Approximate values: calculated results with some random noise added.

Here the migration energy in the (0 0 1) plane for Ni interstitial migration in rhombohedral lithium metatantalate (neutral charge state) is given by approximate HSE06 hybrid DFT as 0.35 eV.
What does approximate HSE06 hybrid DFT give for the migration energy (E_m) parallel to [0 1 0] of P migration by the interstitial mechanism in YF3 (Pnma, orthorhombic, charge +5) (remark: 1 of the search's elastic bands or relaxations gave no result, which could hide a lower path)? 2.96 eV.
Applied to Mo migration by the interstitial mechanism in WSe2 (P63/mmc, bulk 2H, charge +1, unpaired electrons: 5), approximate HSE06 hybrid DFT gives the migration energy in the (0 0 1) plane as 0.4 eV.
For Zn migration by the interstitial mechanism in BAs (F-43m, zinc-blende, charge 0) (remark: In r2SCAN a form with the displaced host atom further from the guest, or the host further rearranged, lies up to 0.3 eV below the lowest compact form), the ΔE_m for 3D migration expected from approximate HSE06 hybrid DFT is about 1.23 eV.
The approximate HSE06 hybrid DFT data give the ΔE_m for 3D migration for H interstitial migration in tetragonal zirconium(IV) oxide (1+ charge state) as 0.5 eV.
Property: migration energy (E_m) parallel to [0 0 1]; system: As migration by the interstitial mechanism in Si2N2O (Cmc21, orthorhombic, charge -1); approximate HSE06 hybrid DFT value: about 0.86 eV.
Approximate HSE06 hybrid DFT | vanadium interstitial migration in rhombohedral lithium metatantalate (2+ charge state, unpaired electrons: 3) | ΔE_m for 3D migration | about 2.78 eV
What does approximate HSE06 hybrid DFT give for the ΔE_m for 3D migration of Si interstitial migration in aluminium arsenide (2+ charge state) (remark: At the highest saddle the closed shell isn't the lowest electronic state)? about 1.39 eV.
In approximate r2SCAN meta-GGA, the ΔE_m for 3D migration associated with Cr interstitial migration in wurtzite beryllium monoxide (neutral charge state, unpaired electrons: 4) is 1.3 eV.
Property: ΔE_m for 3D migration; system: Pd migration by the interstitial mechanism in CaF2 (Fm-3m, fluorite-type, charge +2, unpaired electrons: 2) (remark: r2SCAN's barrier changed by -0.37 eV from the smaller supercell to the larger, so it may not be converged in the cell's size); approximate HSE06 hybrid DFT value: 2.01 eV.
Within the approximate HSE06 hybrid DFT approximation, the ΔE_m for 3D migration for v_Zn-mediated Ca_Zn diffusion in zinc-blende ZnS (2- charge state) (remark: The r2SCAN search in 216 sites also met a path whose top is at only about 1.3 eV) takes the value about 2.0 eV.
The approximate HSE06 hybrid DFT functional places the migration energy (E_m) parallel to [0 0 1] for Al interstitial migration in rutile germanium(IV) oxide (3+ charge state) at about 0.1 eV.
The approximate HSE06 hybrid DFT value of the barrier to migration along, but not necessarily only along, [1 2 0] for Sb migration by the vacancy mechanism in SiC (P63mc, 4H, on Si's site, paired with a vacancy of Si, charge -2, unpaired electrons: 1) is about 2.39 eV.
Approximate r2SCAN meta-GGA | Zr interstitial migration in aluminium nitride (4+ charge state) (remark: In r2SCAN a form with the displaced host atom further from the guest, or the host further rearranged, lies up to 0.6 eV below the lowest compact form) | migration energy in the (0 0 1) plane | 1.70 eV
The approximate r2SCAN meta-GGA result for the ΔE_m for 3D migration of vacancy-mediated vanadium diffusion on the Ni sublattice in fluorite-type nickel disilicide (remark: The search reached its limit of time before it had tried every likely hop, so a lower path is likelier than usual; The final single points moved r2SCAN's barrier by +0.37 eV, so it depends on the k-points, or on which electronic state a run finds; In r2SCAN the search met a form with two or more host atoms on other elements' sites, 2.4 eV under the path's top) is 3.06 eV.
Approximate HSE06 hybrid DFT | Sn interstitial migration in orthorhombic yttrium(III) fluoride (4+ charge state) | migration energy (E_m) parallel to [0 1 0] | 1.4 eV
The approximate r2SCAN meta-GGA data give the migration energy in the (0 0 1) plane for Ge interstitial migration in wurtzite beryllium monoxide (neutral charge state) as 0.9 eV.
The approximate r2SCAN meta-GGA prediction for the ΔE_m for 3D migration of H interstitial migration in 3C-carborundum (1- charge state) (remark: The final single points moved r2SCAN's barrier by -0.21 eV, so it depends on the k-points, or on which electronic state a run finds; At the lowest form or the saddle a carrier is only weakly bound, and spreads over much of the supercell) is about 1.55 eV.
